# Values estimated by a neural network for known or invented materials (not simulated directly)

ML-r2SCAN+rVV10 run on tetragonal Ba3GeSe5 (space group I4/mcm, tetragonal) finished: Debye temperature from the first moment of the phonon density of states = 223 K
ML-r2SCAN+rVV10 run on cubic Bi7AlSb8 (space group F-43m, cubic) finished: Debye temperature from the first moment of the phonon density of states = 194 K
ML-r2SCAN+rVV10 run on triclinic C18H12F4I2N2 (space group P-1, triclinic) finished: Debye temperature from the first moment of the phonon density of states = 1931 K
ML-r2SCAN meta-GGA run on C2H6N4S2 (space group C2/c) finished: Debye temperature from the first moment of the phonon density of states = 2086 K